# Machine-learning estimates for possibly hypothetical materials (not first-principles results)

According to ML-r²SCAN+rVV10, cesium sodium zirconium bromide (CsNaZrBr<sub>6</sub>) (P-31c) has an effective mass (holes) of 13 m_0.

At the ML-r²SCAN+rVV10 level, non-crystalline Al<sub>0.65</sub>Ge<sub>0.35</sub>O<sub>1.68</sub> (remark: a learned potential made the glass) shows a mass density of 3.8 g cm⁻³.